Rough figures, taken from calculations and perturbed at random

approximate r2SCAN predicts that Sc migration by the vacancy mechanism in GaAs (F-43m) (zinc-blende, on Ga's site, paired with a vacancy of Ga, charge -3) has a migration barrier (in all three dimensions) of 1.73 eV.

approximate r2SCAN predicts that the As interstitial carrying total charge -1 in Si3N4 (P63/m) (β-phase) has an activation energy for migration (along [0 0 1]) of 0.37 eV.

approximate HSE06 gives diffusing N interstitials carrying total charge +3 in Hf0.5Zr0.5O2 in hafnia's polar orthorhombic form, with Hf and Zr in alternate (001) planes a migration energy (along [1 -1 0]) of 1.22 eV.

approximate HSE06 gives substitutional S on the O sublattice next to a Hf vacancy in monoclinic HfO2 (remark: S_O–v_Hf can rearrange into a lower defect; v_Hf(-4) may not be converged) a pair binding energy at total charge -4 of 1.94 eV.

approximate HSE06 predicts that Te on the As site beside Si replacing a Ga atom in CuAu-I ordered InGaAs2 (P-4m2) (an ordered alloy) has a neutral complex dissociation energy of -0.53 eV.

approximate HSE06 gives the +1 state of Ag in interstitial configuration in Ge (Fd-3m) (diamond-cubic) a long-range migration barrier (in all three dimensions) of 0.37 eV.

approximate HSE06 predicts that one N atom in an interstitial position directly beside a single Cl atom replacing C in 4H-SiC (remark: Cl_C–N_i(+2) is lower with its parts further apart) has a transition level above valence band (+2/0) of 1.32 eV.

approximate HSE06 predicts that Li on Ga's site next to Zn on Ga's site in wurtzite GaN has a pair binding energy at total charge -2 of -0.53 eV.

approximate r2SCAN predicts that Ta interstitial in charge state +5 in tetragonal SrTiO3 has a migration barrier (in all three dimensions) of 3.75 eV.

approximate HSE06 predicts that one Zn atom in place of a host Ga atom directly beside an empty O lattice site in InGaZnO4 (P2/m) (an ordered alloy) has a binding energy (positive if they attract) (between neutral defects) of 2.65 eV.

approximate HSE06 predicts that the Ga_Al-Zr_Al pair in wurtzite AlN (P63mc) has a stabilization energy of the pair in Ga_Al(0) + Zr_Al(+1) → Ga_Al–Zr_Al(+1) of 0.51 eV.

approximate HSE06 predicts that Mg at an Al site beside substitutional Ca on the La sublattice in rhombohedral LaAlO3 (remark: the host may rearrange around Ca_La–Mg_Al(+1)) has a +1/0 charge-state transition energy above the VBM of 0.65 eV.

approximate HSE06 predicts that interstitial Ru in the 0 charge state in Si (Fd-3m) (diamond-cubic, unpaired electrons: 2) (remark: By the program's test, r2SCAN's top is a crossing of two electronic states, and not a smooth saddle) has a long-range migration barrier (in all three dimensions) of 1.41 eV.

approximate HSE06 predicts that phosphorus on the carbon site beside nitrogen replacing a carbon atom in diamond has a neutral complex dissociation energy of 2.52 eV.

approximate HSE06 predicts that one Mg atom in place of a host Cu atom and a single Zn atom replacing Cu on neighbouring sites in cuprite Cu2O has a Fermi-level-dependent binding energy at the valence band's top of -0.34 eV.

approximate HSE06 gives Te on the Sb sublattice next to Te at a site normally held by Sb in zinc-blende GaSb a binding energy (positive if they attract) (Fermi level at mid-gap) of 0.39 eV.

approximate r2SCAN gives vacancy-assisted Se on P sites (with V_P) [0] in InP (zinc-blende) a migration barrier (in all three dimensions) of 2.34 eV.

approximate HSE06 gives an extra Cu atom between lattice sites next to the La-on-Al substitution in alpha-Al2O3 a reaction energy gain for La_Al(0) + Cu_i(+1) → La_Al–Cu_i(+1) of 0.13 eV.

approximate HSE06 gives an empty Ti lattice site as a nearest neighbour of F occupying one O site in rutile TiO2 (remark: sensitive to the host's soft mode; F_O–v_Ti(+2) can rearrange into a lower defect; the host may rearrange around F_O–v_Ti(+2); a lower state of F_O–v_Ti(+2) may be missing; the host may rearrange around F_O–v_Ti(+1); F_O–v_Ti can rearrange into a lower defect) a ε(+2/+1) above the valence band maximum of 0.46 eV.

approximate r2SCAN predicts that the interstitial Cl atom, q = -1 in CaF2 (Fm-3m) (fluorite-type) (remark: In r2SCAN a form with the displaced host atom further from the guest, or the host further rearranged, lies up to 0.5 eV below the lowest compact form; The lowest form's or the saddle's largest moves, in the smaller cell and then in HSE06, add up to over 0.8 Å, so HSE06's value is less sure) has an energy barrier for diffusion (excluding formation) (in all three dimensions) of 0.67 eV.

approximate r2SCAN gives In on interstitial sites carrying total charge +1 in litharge-type SnO a diffusion barrier (within the (0 0 1) plane) of 0.44 eV.

approximate HSE06 predicts that the Ca_Zr-Nb_Zr complex in monoclinic ZrO2 has a E_C − ε(-2/-3) of 0.22 eV.

approximate HSE06 predicts that a nearest-neighbor pair of a vacancy on the O site and B at a Si site in hafnon, HfSiO4 has a (0/-1) level measured from the valence band maximum of 5.61 eV.

approximate HSE06 predicts that the Cl_Se-N_Se pair in zinc-blende ZnSe has an energy lowering upon pairing, Cl_Se(+1) + N_Se(-1) → Cl_Se–N_Se(0) of 0.61 eV.

approximate HSE06 gives Ga on Cd's site next to interstitial H in zinc-blende CdTe a binding energy (positive if they attract) (Fermi level at the valence band's top) of -0.43 eV.

approximate r2SCAN predicts that vacancy-mediated F_N (V_N partner) in charge state +3 in BN (zinc-blende) (remark: The guest and the vacancy have formal charges of one sign, so they may repel, and be kept together only by the definition) has a hopping barrier for long-range diffusion (in all three dimensions) of 6.3 eV.

approximate r2SCAN predicts that F(i)^-1 in SiO2 (α-quartz) has a migration energy (along [0 0 1]) of 0.55 eV.

approximate HSE06 gives a vacancy left by a missing La atom with a vacancy left by a missing O atom as its nearest neighbour in hexagonal La2O3 (remark: the host may rearrange around v_La–v_O(+1)) a E(+1/-1) − E_VBM of 1.43 eV.

approximate HSE06 predicts that the nearest-neighbour pair of substitutional S on the P site and the V_P defect in zinc-blende GaP (remark: the host may rearrange around S_P–v_P(0); S_P–v_P(-1) can rearrange into a lower defect; the host may rearrange around S_P–v_P(-1); S_P–v_P can rearrange into a lower defect) has a 0/-1 ionization level above the VBM of 1.69 eV.

approximate HSE06 gives a vacant Sn site in rutile SnO2 (remark: v_Sn(-4) may not be converged; v_Sn can rearrange into a lower defect) a transition level above valence band (-3/-4) of 1.96 eV.

approximate HSE06 predicts that a nearest-neighbor pair of substitutional Zn on the Ga sublattice and Hf on the Ga site in monoclinic Ga2O3 has an energy of the +1/0 transition above the valence band top of 0.11 eV.

approximate HSE06 gives K migration by the interstitial mechanism in Y3Al5O12 (Ia-3d) (garnet, charge +1) (remark: 1 of the search's elastic bands or relaxations gave no result, which could hide a lower path) an activation energy for migration (in all three dimensions) of 0.67 eV.